Calculated results with some random noise added

approximate HSE06 gives the complex formed by a carbon antisite on the silicon site and a silicon monovacancy in 4H-SiC (remark: C_Si–v_Si can rearrange into a lower defect; v_Si can rearrange into a lower defect) a binding energy (positive if they attract) (C_Si(0) + v_Si(-1) → C_Si–v_Si(-1)) of 0.08 eV.
approximate HSE06 gives carbon replacing oxygen in α-Al2O3 a transition level below conduction band (+2/0) of 5.6 eV.
approximate HSE06 predicts that the complex formed by tin replacing indium and an indium monovacancy in InGaZnO4 [P2/m, #10] (an ordered alloy) (remark: Sn_In–v_In(+2) can rearrange into a lower defect; the host may rearrange around Sn_In–v_In(+2); a lower state of Sn_In–v_In(+2) may be missing; the host may rearrange around Sn_In–v_In(+1)) has a transition level above valence band (+2/+1) of 0.28 eV.
approximate HSE06 predicts that the complex formed by a substitutional magnesium atom and interstitial carbon in cubic diamond (C) has a transition level above valence band (-1/-2) of 4.67 eV.